Estimated by a model fitted to DFT

| formula | functional | remark | work of separation [J/m²] |
|---|---|---|---|
| yttrium sesquicarbide (100) on a manganese selenide (100) substrate | ML-predicted r2SCAN+rVV10 | this method failed a lab check: work of separation | 1.4 |
| TiTc(100) on an iron palladium (101) substrate | ML-predicted r2SCAN+rVV10 | - | 4.45 |
| CuPd(110)/molybdenum trioxide (100) (molybdite structure) interface | ML-predicted r2SCAN+rVV10 | this method failed a lab check: a work of adhesion's change between two substrates | 0.9 |
| YZn(111) on a calcium fluoride (111) substrate | ML-predicted r2SCAN+rVV10 | this method failed a lab check: work of separation | 0.75 |
| cobalt monosilicide (110) on a NbRuSb(110) substrate | ML-predicted r2SCAN+rVV10 | this method failed a lab check: work of separation | 3.66 |
| Zr<sub>2</sub>InN(0001) on an aluminum fluoride (0001) substrate | ML-predicted r2SCAN+rVV10 | this method failed a lab check: work of separation | 1.77 |
| Sr<sub>2</sub>Sn(001) on a potassium bromate (11-20) substrate | ML-predicted r2SCAN+rVV10 | - | 1.87 |
| trivanadium silicide (100) on an iridium monosilicide (101) substrate | ML-predicted r2SCAN+rVV10 | - | 4.5 |
| rubidium sulfide (111) on a zinc oxide (10-10) substrate | ML-predicted r2SCAN+rVV10 | - | 0.69 |
| I4/mmm Ba2ZrO4(001) on I4/m Ga2Te5(121) | ML-predicted r2SCAN+rVV10 | - | 0.64 |
| Ag(001) on RuO2(110) (rutile structure) | ML-predicted r2SCAN+rVV10 | this method has passed no lab check, and failed one on pairs that react | 1.53 |
| nickel(100) on a barium zinc oxysulfide (011) substrate | ML-predicted r2SCAN+rVV10 | this method failed a lab check: work of separation | 1.63 |